Estimates for ideal, clean interfaces

Formula	Method	Remark	Work of separation [J/m²]
P63/mmc K3Sb(10-10) on Fd-3m ZnGa2O4(111)	ML-estimated r2SCAN+rVV10	-	2.1
P63/mmc Tl(0001) on R-3m MgAl2Se4(0001)	ML-estimated r2SCAN+rVV10	this method failed a lab check: work of separation	0.3
Fm-3m SrCl2(111) on F-43m InAs(111)A	ML-estimated r2SCAN+rVV10	-	0.2
hcp Er (101̄1)/tetragonal BaHI (001) stack	ML-estimated r2SCAN+rVV10	this method failed a lab check: work of separation	0.6
B1 ErAs (100)/orthorhombic ZrPtGe (001) stack	ML-estimated r2SCAN+rVV10	-	2
anticotunnite Cs₂S (101)/orthorhombic InGaN₂ (010) [wurtzite (10-10)] stack	ML-estimated r2SCAN+rVV10	-	0.8
cubic Cu₃Au (100)/cubic CdS (100) stack	ML-estimated r2SCAN+rVV10	this method failed a lab check: work of separation	2.1
orthorhombic NiSi (001)/face-centered cubic Ac (111) stack	ML-estimated r2SCAN+rVV10	-	2.7